formula  theory  remark  work of separation [J m-2]
rhombohedral Al2O3(01-12) covered by wurtzite-derived Zn2PN3(100)  ML-r2SCAN+rVV10  this method failed a lab check  2.32
P6/mmm ThNi2(10-10) on Fm-3m TiC(100)  ML-r2SCAN+rVV10  this method failed a lab check  3.67